Estimates, from a fitted model

ML-estimated enthalpy of formation [eV/atom]:
NaNd₂TaO₆: -3.33
Ba(ReO₄)₂: -2.05
K₃MoN₃: -0.48
Ca₂Sc₃Si₂I₅S₈: -1.58
BiNi₃: -0.02
Eu₂TeO₄: -2.71
Sm4GaNi: -0.40
Nb3Cu7: -0.03
Ta₃Ge: -0.24
BaSn₂O₃: -2.04
thallium phosphide (Fm3̄m): 0.00
SeH₃Br: -0.23
RbSmF₄: -3.96
CuP₆: -0.09
Cu3BiSe3: -0.25
Ba₅Hg₃: -0.44